All values below are estimates from a machine-learned model of what the named method would give, not calculations or measurements. Some random noise has been added.

According to ML-HSE06, the complex binding energy (sum of the two neutral formation energies minus that of the neutral pair) for the Al-on-Ge substitution in the first coordination shell of Re on the Si sublattice in SiGe, ordered as zinc blende (the real alloy is random) equals about 0.03 eV.
Based on ML-HSE06, the pair binding energy (neutral charge states, negative if unbound) for a complex of the H_Si substitutional defect and interstitial vanadium at nearest-neighbour separation in SiGe, ordered as zinc blende (the real alloy is random) is estimated at 2.35 eV.
Our ML-HSE06 estimate of the vacancy-dopant cluster binding energy (amount by which the neutral cluster lies below all its isolated neutral parts) for a cluster of one P and three B substituted next to a vacancy in silicon is 3.7 eV.
With the ML-HSE06 functional, the neutral-state binding energy for a substitutional Al atom and substitutional C on neighbouring sites in germanium works out to 0.75 eV.
Property: complex binding energy (sum of the two neutral formation energies minus that of the neutral pair); system: substitutional Sc on the Si site immediately neighbouring Br on the Ge sublattice in SiGe (F-43m); ML-HSE06 value: 2.9 eV.
ML-HSE06 | substitutional vanadium on the Ge site immediately neighbouring Co at a site normally held by Ge in SiGe | binding energy (neutral pair relative to its separate neutral parts, positive if bound) | 1.0 eV
This section concerns a defect pair in SiGe with one Zn atom in place of a host Ge atom next to the Sr-on-Si substitution (remark: all defects neutral), whose defect-pair binding energy in ML-HSE06 is 1.7 eV.
The ML-HSE06 data give the incremental interstitial binding energy for Zn at an interstitial site bound to a cluster of four Ga substituted next to a vacancy in silicon (remark: all defects neutral) as about 2.62 eV.
With exchange and correlation described by ML-HSE06, the complex binding energy (sum of the two neutral formation energies minus that of the neutral pair) for interstitial Sc with Au occupying one Si site as its nearest neighbour in SiGe, ordered as zinc blende (the real alloy is random) is 2.3 eV.
At the ML-HSE06 level, the defect-defect binding energy for substitutional Hf on the Ge site next to Cl substituting for Ge in germanium (remark: all defects neutral) is 2.5 eV.
Evaluating the defect binding energy (pair and separate parts all uncharged, positive means bound) for Zn at a site normally held by Si adjacent to Au at an interstitial site in SiGe, ordered as zinc blende (the real alloy is random) with ML-HSE06 gives 1.3 eV.
